| compound | method | remark | conduction band offset (barrier for electrons) [eV] |
|---|---|---|---|
| amorphous Pr0.7B0.3O1.5 on InAs | ML-r2SCAN with hybrid band edges | a learned potential made the glass; this method failed a lab check; 4f levels left out | 3.59 |
| amorphous Al0.9Sn0.1O1.13N0.28 on GaN | ML-r2SCAN with hybrid band edges | a learned potential made the glass; this method failed a lab check | 1.02 |
| Zr0.8Y0.2O1.9/GaN | ML-r2SCAN with hybrid band edges | a learned potential made the glass; this method failed a lab check | 1.37 |
| amorphous Zr0.9Ti0.1O2 on monolayer MoS2 | ML-r2SCAN with hybrid band edges | a learned potential made the glass; this method failed a lab check | 1.65 |
| Dy0.7Mg0.3O1.35/single-layer WS2 | ML-r2SCAN with hybrid band edges | a learned potential made the glass; this method failed a lab check; 4f levels left out | 2.97 |
| Ta0.7Si0.3O1.43N0.61/single-layer MoS2 | ML-r2SCAN with hybrid band edges | a learned potential made the glass; this method failed a lab check | 0.91 |
| amorphous La0.6Y0.4O1.5 on SiGe | ML-r2SCAN with hybrid band edges | a learned potential made the glass; this method failed a lab check | 2.12 |
| Be0.7Sr0.3O/4H-SiC | ML-r2SCAN with hybrid band edges | a learned potential made the glass; this method failed a lab check | 0.84 |
| Ti2Al2O9/SiGe | ML-r2SCAN with hybrid band edges | a learned potential made the glass; this method failed a lab check | 0.87 |
| AlYO3/single-layer WSe2 | ML-r2SCAN with hybrid band edges | a learned potential made the glass; this method failed a lab check | 2.27 |
| amorphous Ta0.7N0.3O2.2 on 4H-SiC | ML-r2SCAN with hybrid band edges | a learned potential made the glass; this method failed a lab check | 0.26 |
| Si0.8Zn0.2O1.8/3C-SiC | ML-r2SCAN with hybrid band edges | a learned potential made the glass; this method failed a lab check | 2.80 |
| La0.5Ti0.5O1.07N0.46/single-layer WSe2 | ML-r2SCAN with hybrid band edges | a learned potential made the glass; this method failed a lab check | 1.79 |
| Al0.5Ta0.5O1.71P0.19/single-layer MoSe2 | ML-r2SCAN with hybrid band edges | a learned potential made the glass; this method failed a lab check | 1.23 |
| Zr0.7Lu0.3O1.85/single-layer WSe2 | ML-r2SCAN with hybrid band edges | a learned potential made the glass; this method failed a lab check | 1.57 |
| Zr0.8Ta0.2O2.1/InGaP2 | ML-r2SCAN with hybrid band edges | a learned potential made the glass; this method failed a lab check | 1.41 |
| amorphous Hf0.8Si0.2O1.22N0.52 on Si | ML-r2SCAN with hybrid band edges | a learned potential made the glass; this method failed a lab check | 1.18 |
| Hf0.6Ti0.4O1.45N0.36/Ge | ML-r2SCAN with hybrid band edges | a learned potential made the glass; this method failed a lab check | 1.40 |
| Mg0.7Ge0.3O1.3/GaN | ML-r2SCAN with hybrid band edges | a learned potential made the glass; this method failed a lab check | 1.11 |
| Sm0.7Hf0.3O1.65/4H-SiC | ML-r2SCAN with hybrid band edges | a learned potential made the glass; this method failed a lab check; 4f levels left out | 0.09 |
| Si0.8Al0.2O1.38N0.35/4H-SiC | ML-r2SCAN with hybrid band edges | a learned potential made the glass; this method failed a lab check | 2.27 |
| Ba0.9Sc0.1O1.05/GaN | ML-r2SCAN with hybrid band edges | a learned potential made the glass; this method failed a lab check | 0.85 |
| ZnTiO3/InGaSb2 | ML-r2SCAN with hybrid band edges | a learned potential made the glass; this method failed a lab check | 1.92 |
| Zr0.9La0.1O1.95/GaN | ML-r2SCAN with hybrid band edges | a learned potential made the glass; this method failed a lab check | 1.39 |